Task: estimate the ML-r2SCAN+rVV10 result for Cr4 H8 O2 Se18 (C2/m).
Answer: effective mass (holes) 1.5 m_e

Task: estimate the ML-r2SCAN+rVV10 result for Al2 Ga2 In6 Mg1 Sn2 Te12 (P-3m1).
Answer: isotopically pure average lattice thermal conductivity at room temperature (r2SCAN, BTE) 2.7 W/mK

Task: estimate the ML-r²SCAN result for the (112) face of Ga4 Sc2 Tb1 (I4/mmm).
Answer: E_vac − EF 3.7 eV

Task: estimate the ML-r²SCAN result for a neutral O monovacancy in Ca2 Ir3 O8 (R-3m) (O-rich chemical potentials).
Answer: formation energy 3.1 eV

Task: estimate the ML-r²SCAN result for F3 K1 Sn1 (Fddd).
Answer: heat of formation -2.7 eV atom⁻¹

Q: What does ML-r2SCAN+rVV10 give for bilayer Zn3In2S6 (remark: this method failed a lab check)?
A: The work of separation is 0.50 J/m2.

Q: What does ML-DD-RSH-CAM give for a Si-for-P substitution in Ca1 P8 (P-1) (remark: further charges may be stable)?
A: The (+/0) thermodynamic transition level above the valence band edge is 0.2 eV.

Q: What does ML-HSE06 on a learned potential's paths give for Ca migration by the vacancy mechanism in CaSn2O5 (P-1) (charge: 2, path: the easiest)?
A: The migration barrier is 3.0 eV.

Q: What does ML-r2SCAN with HSE06 band edges give for a Pt-for-Sn substitution in Ba1 Cu2 S4 Sn1 (P3_121) (at the defect's most favorable μ limit) (remark: further charges may be stable)?
A: The defect formation energy E^f for a mid-gap Fermi level is 1.8 eV.

Task: estimate the ML-r2SCAN+rVV10 result for BL GeBa2Se4 (remark: this method failed a lab check).
Answer: work of separation 0.30 J/m2

Task: estimate the ML-HSE result for a Ni-for-Bi substitution in Bi1 Ca2 F1 (P2_1/c) (remark: further charges may be stable).
Answer: (0/−) thermodynamic transition level above the valence band edge 0.6 eV

Q: What does ML-r²SCAN give for (Ba,Zr)Ox-inserted amorphous SiO2/HfO2 at a cation dose of 10.9×10¹⁴ cm⁻² (50% Ba, 50% Zr) (remark: a learned potential made the glass; this method failed a lab check; the HfO2 is largely crystalline)?
A: The threshold voltage shift is -0.86 V.

Task: estimate the ML-r2SCAN with hybrid band edges result for Ta0.8Zr0.2O2.4 on 3C-SiC (remark: a learned potential made the glass; this method failed a lab check).
Answer: conduction band offset ΔEc (positive if lower in 3C-SiC) 1.4 eV

Q: What does ML-r2SCAN+rVV10 give for orthorhombic Bi2SiO5(110)/monoclinic Nb2O5(100) (remark: this method failed a lab check)?
A: The work of separation is 1.1 J/m2.

Q: What does ML-r2SCAN+rVV10 give for a-TiO2-Ta2O5 (molar ratio 81:19) (remark: a learned potential made the glass)?
A: The elastic modulus is 109 GPa.

Task: estimate the ML-r²SCAN result for Cd5 Si7 (P-62m).
Answer: bulk modulus B 67 GPa

Task: estimate the ML-r2SCAN+rVV10 result for Al4Cd4Sb2Te3Se4 (P-1).
Answer: heat of formation -0.6 eV atom⁻¹

Q: What does ML-r2SCAN+rVV10 give for bilayer ReO3F (remark: this method failed a lab check)?
A: The work of separation is 0.29 J/m2.

Task: estimate the ML-r²SCAN result for Al1 Cu2 Ni1 (P-1).
Answer: room-temperature resistivity 6 μΩ·cm

Task: estimate the ML-r2SCAN on a learned potential's paths result for C migration by the vacancy mechanism in Sc2NbC2 (R-3m) (path: the easiest).
Answer: migration barrier 2.9 eV

Q: What does ML-r²SCAN give for Ga3 Mg4 Ta13 (P4_2/nmc)?
A: The G-modulus is 58 GPa.

Q: What does ML-r2SCAN+rVV10 give for Ti(0001) on LiNbO3(11−20) (lithium niobate structure) (remark: this method failed a lab check)?
A: The work of separation is 3.5 J/m2.

Task: estimate the ML-HSE result for Ag1 As7 Cu2 Sn1 (P2_1/m).
Answer: heat of formation 0.0 eV atom⁻¹

Task: estimate the ML-r2SCAN with HSE06 band edges result for a C-for-O substitution in Al1 As1 Ca1 O6 Sr1 (Cm) (remark: further charges may be stable).
Answer: (0/−) thermodynamic transition level above the valence band edge 3.1 eV

Task: estimate the ML-r2SCAN with HSE06 band edges result for the H interstitial in Be1 C1 N2 (I-4m2) (at the defect's most favorable μ limit) (remark: further charges may be stable).
Answer: defect formation energy E^f for a mid-gap Fermi level 1.9 eV

Task: estimate the ML-HSE result for Nb2 O15 P5 (P4/m).
Answer: estimated electronic band gap 1.7 eV

Task: estimate the ML-r²SCAN result for Mn4Si2O7(OH)2·H2O (Imm2) (remark: without LO-TO splitting).
Answer: highest-frequency Γ mode without LO–TO splitting 3473 cm-1

Q: What does ML-r²SCAN give for a neutral Cu monovacancy in Au1 Cu1 Hf2 Zr2 (P4/mmm) (Cu-rich chemical potentials)?
A: The formation energy is 1.3 eV.

Task: estimate the ML-r²SCAN result for Lu2 O6 Sc4 Te3 (Amm2).
Answer: heat of formation -3.1 eV atom⁻¹

Q: What does ML-r2SCAN+rVV10 with HSE06 band edges give for W(111)/ML GeSe (remark: this method failed a lab check)?
A: The electron Schottky barrier is 1.1 eV.

Task: estimate the ML-r2SCAN+rVV10 with HSE06 band edges result for a hexagonal Pt2B(0001)/orthorhombic AlGaN2(010) [wurtzite (10-10)] stack, lattice match 4 (remark: this method failed a lab check).
Answer: electron Schottky barrier 2.3 eV

Task: estimate the ML-GGA-PBEsol result for Ga2 Gd3 Ni6 (Im-3m).
Answer: room-temperature resistivity 102 μΩ·cm